Please note that all values here are machine-learned estimates of the indicated method's results, not actual calculations or measurements. Some random noise has been added.

If you need the Eb for neutral pair from neutral constituents (energy cost of separating the pair) for the Mg–P complex (Mg_Si–P_O) in alpha-quartz silica (#154), ML-hybrid DFT (HSE06) gives about 5.2 eV.
The ML-hybrid DFT (HSE06) prediction for the binding energy (positive if they attract) (between neutral defects) of a defect pair of substitutional tantalum on the gallium site and substitutional antimony on the arsenic site in zinc-blende gallium(III) arsenide (#216) is about 0.0 eV.
Within the ML-hybrid DFT (HSE06) approximation, the binding energy (positive if they attract) (between neutral defects) for interstitial Ni next to interstitial Zr in ceria (CeO2) (Fm-3m) takes the value about 0.4 eV.
ML-hybrid DFT (HSE06) predicts the pair binding energy for neutral pair from neutral constituents (positive if bound) for the (Fᵢ + Tiᵢ) complex in 3C-gallium monophosphide to be 2.65 eV.
Property: E_b (neutral defects, positive = bound); system: the carbon–boron complex (C_i–B_i) in tetragonal tin monoxide; ML-hybrid DFT (HSE06) value: about 1.4 eV.
The table lists the ML-hybrid DFT (HSE06) complex binding energy (neutral pair from neutral constituents, positive means attraction) for a Cu dopant on a Ga site next to an interstitial Mn atom in wurtzite GaN as 4.16 eV.
The ML-hybrid DFT (HSE06) result for the binding energy (energy released on pairing) for neutral pair from neutral constituents of the Ru_Sn–H_O pair in α-SnO (P4/nmm, #129) is 1.9 eV.
Based on ML-hybrid DFT (HSE06), the binding energy (positive if they attract) (between neutral defects) for the W-Ru pair (W(In)–Ru(i)) in bixbyite In2O3 is estimated at -0.2 eV.
The entry for a complex of Br on the O site and P on the O site (Br_O–P_O) in zircon (ZrSiO4) records the ML-hybrid DFT (HSE06) complex binding energy (positive if bound) for neutral defects as about 3.2 eV.
Q: What is the ML-hybrid DFT (HSE06) pair binding energy (energy cost of separating the pair) for neutral pair from neutral constituents for the (Ta_{Ti}–Pd_{i}) defect complex in anatase (TiO2)? A: 0.6 eV.
For a system consisting of the complex formed by the Zn interstitial and the B interstitial (Zn(i)–B(i)) in fluorite cerium(IV) oxide, the ML-hybrid DFT (HSE06) E_bind (neutral pair from neutral constituents, positive means attraction) is about -0.17 eV.
For a defect pair of tungsten in an interstitial position and cobalt in an interstitial position in tetragonal tin monoxide, the binding energy (energy cost of separating the pair) for neutral pair from neutral constituents at the ML-hybrid DFT (HSE06) level of theory is 1.1 eV.
